These calculated values have been blurred a little, so none is exact

* hafnium(IV) oxide (HfO2) (space group Pca21), C_O–F_O: approximate hybrid DFT (HSE06) trap level E_t − E_v (-3/-1) 6.01 eV
* theta-aluminum(III) oxide (space group C2/m), Mg_Al–Mg_Al: approximate hybrid DFT (HSE06) trap level E_t − E_v (-2/-1) 0.97 eV
* carborundum (SiC) (space group P63mc), B interstitial migration, 4H, triply positive: approximate DFT (r2SCAN) barrier to migration along the (0 0 1) plane 1.05 eV